Estimated by a model fitted to DFT

Task: estimate the estimated DFT-HSE06 result for a Cu-for-Hf substitution adjacent to a Ta-for-Hf substitution (Cu$_{\mathrm{Hf}}$–Ta$_{\mathrm{Hf}}$) in m-HfO$_2$ (remark: shallow levels aren't counted).
Answer: charge-state transition level (1+/0) referenced to the VBM 0.73 eV

Task: estimate the ML-predicted DFT-HSE06 result for Fe on Zr's site next to Ge on Zr's site in monoclinic ZrO2 (P21/c) (remark: shallow levels aren't counted).
Answer: charge-state transition level (1−/2−) referenced to the VBM 3.29 eV

Task: estimate the ML-predicted DFT-HSE06 result for a P-for-O substitution adjacent to a Zr-for-Si substitution (P$_{\mathrm{O}}$–Zr$_{\mathrm{Si}}$) in α-quartz SiO$_2$ (P3$_2$21, trigonal) (remark: shallow levels aren't counted).
Answer: charge-state transition level (0/1−) referenced to the VBM 4.03 eV

Q: What does ML-DFT-HSE06 give for N on O's site next to Zn on Si's site in Si2N2O (Cmc21) (remark: shallow levels aren't counted)?
A: The charge-state transition level (1−/2−) referenced to the VBM is 2.91 eV.

Q: What does surrogate DFT-HSE06 give for a Be-for-Al substitution adjacent to a Sn-for-Al substitution (Be$_{\mathrm{Al}}$–Sn$_{\mathrm{Al}}$) in wurtzite AlN (remark: shallow levels aren't counted)?
A: The charge-state transition level (1+/0) referenced to the VBM is 0.46 eV.

Q: What does surrogate DFT-HSE06 give for a Fe-for-Al substitution adjacent to a Fe-for-Al substitution (Fe$_{\mathrm{Al}}$–Fe$_{\mathrm{Al}}$) in α-Al$_2$O$_3$ (remark: shallow levels aren't counted)?
A: The charge-state transition level (1+/0) referenced to the VBM is 1.07 eV.

Task: estimate the ML-predicted DFT-HSE06 result for a substitutional Au impurity adjacent to a substitutional La impurity (Au$_{\mathrm{Si}}$–La$_{\mathrm{Si}}$) in c-Si (remark: shallow levels aren't counted).
Answer: charge-state transition level (1+/0) referenced to the VBM 0.42 eV

Q: What does estimated DFT-HSE06 give for a Cd-for-Si substitution adjacent to a vanadium-for-Ge substitution in zincblende SiGe (ordered mixed crystal) (remark: shallow levels aren't counted)?
A: The charge-state transition level (0/1−) referenced to the VBM is 0.25 eV.